* non-crystalline Hf0.47Si0.31Zr0.22O0.8N0.8: ML-DFT (r2SCAN) (remark: a learned potential made the glass) static dielectric constant ε_0 19.5
* non-crystalline (SiO2)0.86(ZrO2)0.08(SnO2)0.06: ML-DFT (r2SCAN) (remark: a learned potential made the glass) static dielectric constant ε_0 4.66
* non-crystalline Hf0.53La0.24Al0.23O0.976N0.526: ML-DFT (r2SCAN) (remark: a learned potential made the glass) static dielectric constant ε_0 20.7
* non-crystalline 77.4ZrO2·15.1TiO2·7.5La2O3: ML-DFT (r2SCAN) (remark: a learned potential made the glass) static dielectric constant ε_0 24.5